Estimated by a model fitted to DFT

Formula & Method & Remark & Interface separation energy [J m⁻²] \\
\hline
film of P-6m2 TaN (10-10) on P6$_{3}$mc KSnAs (10-10) & ML-predicted r²SCAN+rVV10 & this method failed a lab check: work of separation & 1 \\